Surrogate-model predictions

ML-r2SCAN+rVV10 predicts that hexagonal WC(10-10) deposited on monoclinic Ni3Sn4(001) has an interface separation energy of 2.99 J m⁻².
ML-r2SCAN+rVV10 gives B2 TmTl(111) deposited on TiO2(101) [P42/mnm] (remark: this method failed a lab check: work of separation) an interface separation energy of 2.71 J m⁻².
ML-r2SCAN+rVV10 predicts that cubic SrHg(111) deposited on tetragonal CuAl2(110) has an interface separation energy of 1.65 J m⁻².
ML-r2SCAN+rVV10 gives an Au(001)/ZrSiO4(100) stack (remark: this method failed a lab check: a work of adhesion's change between two substrates) a work of interfacial separation per unit area of 0.71 J m⁻².
ML-r2SCAN+rVV10 predicts that orthorhombic FeAl6(001) deposited on tetragonal HfSiS(001) has an interface separation energy of 0.7 J m⁻².
ML-r2SCAN+rVV10 gives Chevrel-phase Mo3Te4(10-11) deposited on post-perovskite CaPtO3(001) (remark: this method failed a lab check: work of separation) an interface separation energy of 1.04 J m⁻².
ML-r2SCAN+rVV10 gives a Pd(111)/NbSi2(0001) stack (remark: this method has passed no lab check, and failed one on pairs that react) a work of interfacial separation per unit area of 4.34 J m⁻².
ML-r2SCAN+rVV10 gives hexagonal TaSi2(0001) deposited on trigonal Ni2In3(01-11) an interface separation energy of 2.6 J m⁻².